Surrogate-model predictions for possibly hypothetical materials (not simulated directly)

crystal, symmetry, system, theory, remark, result
Rh2O3(II)-type Al2O3, -, "Cr-on-Al substitution, in the growth that favours it most", ML-r²SCAN with HSE06 band edges, further charges may be stable, formation energy (EF = Eg/2) 0.70 eV
Cu3PSe4, I-42m, "As-on-Se substitution, in the growth that favours it most", ML-r²SCAN with HSE06 band edges, further charges may be stable, formation energy (EF = Eg/2) 0.89 eV
Mg4Nb2O9, P-3c1, "Ti-on-Mg substitution, in the growth that favours it most", ML-r²SCAN with HSE06 band edges, further charges may be stable, formation energy (EF = Eg/2) -1.67 eV
AlCuS2, I-42d, "Pb-on-Al substitution, in the growth that favours it most", ML-r²SCAN with HSE06 band edges, further charges may be stable, formation energy (EF = Eg/2) 1.16 eV
tetragonal Mg2O4Ti, -, "Cl-on-O substitution, in the growth that favours it most", ML-r²SCAN with HSE06 band edges, further charges may be stable, formation energy (EF = Eg/2) -0.17 eV
Bi3Ga2LaS15Ti3, Pnma, "S monovacancy, in the growth that favours it most", ML-r²SCAN+rVV10 with HSE06 band edges, further charges may be stable, formation energy (EF = Eg/2) 0.26 eV
MoO33Ta12, C2, interstitial Au atom, "an ML model of the study of a defect (r²SCAN, against HSE06's band edges)", further charges may be stable, defect formation enthalpy at mid-gap EF under the growth conditions most favourable to the defect 1.20 eV
La2MnS6Zr, P2_1/c, "Br-on-S substitution, in the growth that favours it most", ML-r²SCAN with HSE06 band edges, further charges may be stable, formation energy (EF = Eg/2) 0.13 eV
Ba6Ca2MgMo3O18, R3m, "Mg vacancy, in the growth that favours it most", ML-r²SCAN with HSE06 band edges, further charges may be stable, formation energy (EF = Eg/2) 1.80 eV
SrSeO3, P21/m, "N on O's site, in the growth that favours it most", ML-r²SCAN with HSE06 band edges, further charges may be stable, formation energy (EF = Eg/2) 3.35 eV
O4PtZn2, P1, "Zn monovacancy, in the growth that favours it most", ML-r²SCAN with HSE06 band edges, further charges may be stable, formation energy (EF = Eg/2) 1.70 eV
AgIn5S8, F-43m, "Zn on In's site, in the growth that favours it most", ML-r²SCAN with HSE06 band edges, further charges may be stable, formation energy (EF = Eg/2) 0.89 eV